Surrogate-model predictions

{"compound": "RuB₂ (110) (Pmmn)/Ru (0001) (P6₃/mmc) stack", "method": "ML-estimated r2SCAN+rVV10", "interface separation energy [J/m^2]": 4.75}
{"compound": "HfN (100) (Fm-3m)/BaS (100) (Fm-3m) stack", "method": "ML-estimated r2SCAN+rVV10", "remark": "this method failed a lab check: work of separation", "interface separation energy [J/m^2]": 0.86}
{"compound": "Y₂BiO₂ (101) (I4/mmm)/Fe (111) (Im-3m) stack", "method": "ML-estimated r2SCAN+rVV10", "interface separation energy [J/m^2]": 1.79}
{"compound": "Mo₃Si (110) (Pm-3n)/KZnF₃ (110) (Pm-3m) stack", "method": "ML-estimated r2SCAN+rVV10", "remark": "this method failed a lab check: work of separation", "interface separation energy [J/m^2]": 1.49}